Estimates, from a fitted model

Columns: ML-estimated phonon thermal conductivity [W/mK]; ML-estimated Debye temperature [K]
Ca0.3Sr0.7Co2P2, 7.1 365
Ru2TiNb, 11 373
Ba0.92Fe4Sb10.836P1.204, 2.0 307
IrPd2Bi2, 1.7 172
Ru4MnSb12, 2.0 261
Yb0.94Fe3.94Co0.06Sb12.07, 1.2 286
As5Fe2Ge6 [Pnma], 4.2 356
AgGa3EuTe6, 0.9 170